crystal & space group & case & theory & ionization potential [eV] \\
\hline
monoclinic Zn2AsN3 & #12 & (10-1) surface & ML-r2SCAN+rVV10 & 5.14 \\
hexagonal Mo2WTe4Se2 & #187 & (11-22) surface & ML-r²SCAN & 4.84 \\
monoclinic Zn2MgRb2Ge2H10 & #15 & (20-1) surface & ML-r²SCAN & 4.34 \\
NaF & Fm-3m & (100) surface & ML-r²SCAN & 7.22 \\
rhombohedral ordered Cs0.5Na0.5ClO4 & #166 & (10-14) surface & ML-r²SCAN & 7.70 \\
C6H7N3O2 & P21/c & (023) surface & ML-r2SCAN+rVV10 & 5.70 \\
orthorhombic Cs5SbO5 & #33 & (100) surface & ML-r²SCAN & 2.17 \\
GeNi2O4 & Fd-3m & (100) surface & ML-r²SCAN & 6.66 \\
InGeVO5 & Pnma & (100) surface & ML-r²SCAN & 5.60 \\
triclinic AlGa2YO6 & #2 & (100) surface & ML-r²SCAN & 6.79 \\
trigonal RhNa2KH6 & #164 & (20-21) surface & ML-r²SCAN & 4.17 \\
orthorhombic VCu3O6 & #36 & (130) surface & ML-r2SCAN+U & 7.43 \\
tetragonal GaZn2LiS4 & #121 & (101) surface & ML-r2SCAN+rVV10 & 6.18 \\
orthorhombic Zr3La2O7Se2 & #36 & (100) surface & ML-r²SCAN & 6.35 \\
KEuAsTe3 & P21/c & (100) surface & ML-r2SCAN+rVV10 & 2.74 \\
orthorhombic ZrRa2O4 & #55 & (111) surface & ML-r²SCAN & 3.61 \\